Estimates, from a fitted model

# ML-estimated room-temperature thermal conductivity [W m⁻¹ K⁻¹]; ML-estimated shear modulus [GPa]; ML-estimated Debye temperature θ_D [kelvins]
Sr0.98Mg0.02CO3 (R-3c, No. 167), 1.35 30 410
LiY0.9Bi0.1F4 (I4_1/a, No. 88), 3.53 34 400
Zr1.12Ir0.98Sb0.72Sn0.18, 5.1 68 280
Y3HgAlS7, 0.94 31 280
Yb2Ge2S7, 1.69 22 260
PrBiSe2O (P4/nmm), 1.41 28 200
CaAgF3, 1.54 26 330
NiSn2S4, 1.61 23 240
ZrPtSb, 5.0 44 240
Rh2In2Sb3, 5.00 46 250
Ta0.3W0.7Si, 24.6 150 470
VBi2, 5.5 22 150
Ho1.95Ni0.05O3, 6.8 67 400
Zn0.91Ca0.09O, 8.2 39 400
NdMg4Sb12, 4.93 25 220
CuCr1.38Sn0.62S4, 1.38 36 310